Estimated by a model fitted to DFT

estimated r2SCAN+rVV10 predicts that P21/m TaSe3(001) on F-43m LiZnP(110) (remark: this method failed a lab check: work of separation) has a work per unit area to separate the interface into two free surfaces of 0.55 J/m^2.